Surrogate-model predictions

ML-HSE predicts that Hf on Zr's site next to P on Zr's site in monoclinic ZrO2 [P21/c] has a binding energy of the complex (energy cost of separating the pair) for Fermi level at the host's own trapped hole's level of 0 eV.

ML-estimated HSE gives the Be-Fe pair (Be_Al–Fe_Al) in alpha-aluminum(III) oxide [No. 167] a binding energy of the complex (energy cost of separating the pair) for Be_Al[0] + Fe_Al[+] → (Be_Al–Fe_Al)[+] of 0.69 eV.

surrogate HSE gives the Cu-O pair (Cu_i–O_i) in gallium mononitride (GaN) a binding energy of the complex (energy cost of separating the pair) for Fermi energy at mid-gap of 0.68 eV.

surrogate HSE predicts that Ca on Si's site next to a vacancy of O in alpha-quartz SiO2 [P3221] has a binding energy of the complex (energy cost of separating the pair) for Fermi energy at mid-gap of 3.11 eV.

ML-HSE gives the Y-Mn pair (Y_Hf–Mn_i) in monoclinic hafnium(IV) oxide [No. 14] a binding energy of the complex (energy cost of separating the pair) for Y_Hf[-] + Mn_i[3+] → (Y_Hf–Mn_i)[2+] of 0.96 eV.

surrogate HSE predicts that the Hf-Ti pair (Hf_Zn–Ti_Ga) in indium gallium zinc oxide (InGaZnO4) [No. 10] (atomically ordered alloy) has a binding energy of the complex (energy cost of separating the pair) for Hf_Zn[2+] + Ti_Ga[+] → (Hf_Zn–Ti_Ga)[3+] of -0.44 eV.

estimated HSE gives F on O's site next to Na on Hf's site in HfZrO4 [Pc] (an ordered alloy) a binding energy of the complex (energy cost of separating the pair) for F_O[+] + Na_Hf[3-] → (F_O–Na_Hf)[2-] of 1.12 eV.

ML-HSE predicts that C on N's site next to La on B's site in BN [F-43m] has a binding energy of the complex (energy cost of separating the pair) for Fermi energy at the valence band edge of 1.88 eV.

ML-HSE predicts that the Cr-Mn pair (Cr_i–Mn_i) in elemental silicon (Si) has a binding energy of the complex (energy cost of separating the pair) for Fermi energy at the conduction band edge of 0.93 eV.

ML-HSE predicts that the F-Na pair (F_C–Na_C) in 4H-carborundum has a binding energy of the complex (energy cost of separating the pair) for neutral defects of 4.18 eV.

ML-estimated HSE gives the Fe-vacancy pair (Fe_Ti–Vac_Ti) in tetragonal strontium titanium trioxide [No. 140] a binding energy of the complex (energy cost of separating the pair) for Fe_Ti[-] + Vac_Ti[0] → (Fe_Ti–Vac_Ti)[-] of 0.1 eV.

surrogate HSE predicts that the Ca-Te pair (Ca_In–Te_As) in CuAu-type In0.5Ga0.5As (atomically ordered alloy) has a binding energy of the complex (energy cost of separating the pair) for Ca_In[-] + Te_As[+] → (Ca_In–Te_As)[0] of 0.41 eV.

estimated HSE predicts that the Be-C pair (Be_Ga–C_Ga) in gallium monophosphide (GaP) has a binding energy of the complex (energy cost of separating the pair) for neutral defects of 1.98 eV.

ML-predicted HSE predicts that the Se-Li pair (Se_P–Li_i) in indium monophosphide (InP) has a binding energy of the complex (energy cost of separating the pair) for Se_P[+] + Li_i[+] → (Se_P–Li_i)[2+] of -0.4 eV.

surrogate HSE gives the Ti-Li pair (Ti_Ge–Li_i) in alpha-quartz germanium(IV) oxide a binding energy of the complex (energy cost of separating the pair) for Ti_Ge[0] + Li_i[-] → (Ti_Ge–Li_i)[-] of 0.51 eV.

ML-HSE predicts that the K-C pair (K_Sn–C_i) in alpha-tin(II) oxide has a binding energy of the complex (energy cost of separating the pair) for neutral defects of 1.22 eV.

estimated HSE predicts that Ag on W's site next to Ta on W's site in 2H-WSe2 [P63/mmc] has a binding energy of the complex (energy cost of separating the pair) for Ag_W[2-] + Ta_W[-] → (Ag_W–Ta_W)[3-] of -0.65 eV.

ML-HSE gives the Be-Na pair (Be_Zn–Na_i) in zinc monoselenide (ZnSe) a binding energy of the complex (energy cost of separating the pair) for Be_Zn[0] + Na_i[+] → (Be_Zn–Na_i)[+] of 0.07 eV.

ML-estimated HSE predicts that the Na-Ti pair (Na_Ga–Ti_Ga) in β-gallium sesquioxide [No. 12] has a binding energy of the complex (energy cost of separating the pair) for Fermi energy at the conduction band edge of 0.53 eV.

ML-predicted HSE gives the Mo-Sc pair (Mo_Ga–Sc_Ga) in gallium monoarsenide (GaAs) a binding energy of the complex (energy cost of separating the pair) for neutral defects of 0.09 eV.

surrogate HSE gives the Cd-vacancy pair (Cd_Mg–Vac_Mg) in magnesium monoxide (MgO) a binding energy of the complex (energy cost of separating the pair) for neutral defects of 1.36 eV.

ML-estimated HSE gives a defect pair of the N interstitial and the vanadium interstitial in zinc monoxide (ZnO) a binding energy of the complex (energy cost of separating the pair) for neutral defects of 2.33 eV.

ML-predicted HSE gives a defect pair of vanadium incorporated on the Si sublattice and the O interstitial in zinc-blende Si0.5Ge0.5 [No. 216] (atomically ordered alloy) a binding energy of the complex (energy cost of separating the pair) for vanadium_Si[-] + O_i[0] → (vanadium_Si–O_i)[-] of 0.46 eV.